Surrogate-model predictions

ML-predicted HSE06 hybrid DFT run on 4H-SiC (space group #186), nearest-neighbor Zn_Si–F_C pair (remark: shallow levels aren't counted) finished: (+/−) charge transition level above the VBM = 1.96 eV